Hf2Cr2C3 [C2/m], Hf/Cr site exchange, charge: 0 | ML-r2SCAN meta-GGA | energy to exchange two nearby atoms 1.85 eV
SbTe [P-3m1], Sb and Te on each other's sites, charge: 0 | ML-r2SCAN+rVV10 | energy to exchange two nearby atoms 0.29 eV
La2MnTiS6 [P2_1/c], Mn/Ti site exchange, charge: 0 | ML-r2SCAN+rVV10 | energy to exchange two nearby atoms 0.23 eV
Zn2GeS4 [I-42m], Zn/Ge site exchange, charge: 0 | ML-r2SCAN+rVV10 | energy to exchange two nearby atoms 1.82 eV
WCa2 [Cmcm], Ca/W site exchange, charge: 0 | ML-r2SCAN meta-GGA | energy to exchange two nearby atoms 2.33 eV
CaTiSi2O7 [C2], Si/Ti site exchange, charge: 0 | ML-r2SCAN meta-GGA | energy to exchange two nearby atoms 1.72 eV
SrHfO3 [I4/mcm], Hf/Sr site exchange, charge: 0 | ML-r2SCAN meta-GGA | energy to exchange two nearby atoms 4.71 eV
SrZr4VAs6RhO28 [Pc], Sr/Zr site exchange, charge: 0 | ML-r2SCAN meta-GGA | energy to exchange two nearby atoms 2.29 eV
CaGaMo4 [F-43m], Ca/Ga site exchange, charge: 0 | ML-r2SCAN meta-GGA | energy to exchange two nearby atoms 1.32 eV
RhSnF6 [R-3], Sn and Rh on each other's sites, charge: 0 | ML-r2SCAN+U | energy to exchange two nearby atoms 1.45 eV
Sm4B2Pb2O11 [P-1], B/Pb site exchange, charge: 0 | ML-r2SCAN meta-GGA | energy to exchange two nearby atoms 2.94 eV
Sn3SbAs2 [I4/mmm], Sn/Sb site exchange, charge: 0 | ML-r2SCAN+rVV10 | energy to exchange two nearby atoms 0.19 eV
BiGaO3 [P6_3/mmc], Ga/Bi site exchange, charge: 0 | ML-r2SCAN meta-GGA | energy to exchange two nearby atoms 2.76 eV
Ir7PdSi8 [P-1], Ir/Pd site exchange, charge: 0 | ML-r2SCAN meta-GGA | energy to exchange two nearby atoms 0.05 eV
Al15BC8S8 [C2], C/S site exchange, charge: 0 | ML-r2SCAN meta-GGA | energy to exchange two nearby atoms 1.63 eV
YSc6Cu9S13 [P-3m1], Cu/S site exchange, charge: 0 | ML-r2SCAN meta-GGA | energy to exchange two nearby atoms 3.48 eV
Sc8HN7 [Fm-3m], H/N site exchange, charge: 0 | ML-r2SCAN meta-GGA | energy to exchange two nearby atoms 0.58 eV
FeVO4 [P-1], Fe and V on each other's sites, charge: 0 | ML-r2SCAN meta-GGA | energy to exchange two nearby atoms 1.62 eV
Li2Ti6Zn [I4/mmm], Ti and Zn on each other's sites, charge: 0 | ML-r2SCAN meta-GGA | energy to exchange two nearby atoms 0.62 eV
Y2RhIn8 [P4/mmm], In/Rh site exchange, charge: 0 | ML-r2SCAN meta-GGA | energy to exchange two nearby atoms 2.25 eV
Li5SiP3 [Cc], Si/Li site exchange, charge: 0 | ML-r2SCAN+rVV10 | energy to exchange two nearby atoms 1.88 eV
TiMnSi2 [Pbam], Mn/Si site exchange, charge: 0 | ML-r2SCAN meta-GGA | energy to exchange two nearby atoms 2.17 eV
TiGe3O8 [P21/c], Ti and Ge on each other's sites, charge: 0 | ML-r2SCAN meta-GGA | energy to exchange two nearby atoms -0.20 eV
TmMo6S8 [R-3], Tm and Mo on each other's sites, charge: 0 | ML-r2SCAN meta-GGA | energy to exchange two nearby atoms 3.66 eV
CdN2 [C2/c], Cd and N on each other's sites, charge: 0 | ML-r2SCAN meta-GGA | energy to exchange two nearby atoms 4.59 eV
CaMgGeO4 [Pnma], Mg/Ge site exchange, charge: 0 | ML-r2SCAN meta-GGA | energy to exchange two nearby atoms 2.80 eV
SrMgSi2P4 [I-4], P/Si site exchange, charge: 0 | ML-r2SCAN+rVV10 | energy to exchange two nearby atoms 1.50 eV
Ni2GaAg [Fm-3m], Ag/Ga site exchange, charge: 0 | ML-r2SCAN meta-GGA | energy to exchange two nearby atoms 0.15 eV
Ag3In [P6_3/mmc], Ag/In site exchange, charge: 0 | ML-r2SCAN meta-GGA | energy to exchange two nearby atoms 0.27 eV
La2Si4BPd3Pt4 [P-62m], Pt/Si site exchange, charge: 0 | ML-r2SCAN meta-GGA | energy to exchange two nearby atoms 1.30 eV
Ba2MgAs2 [P2_1/c], Ba/Mg site exchange, charge: 0 | ML-r2SCAN+rVV10 | energy to exchange two nearby atoms 2.24 eV
CrP [P6/mmm], Cr/P site exchange, charge: 0 | ML-r2SCAN meta-GGA | energy to exchange two nearby atoms 5.20 eV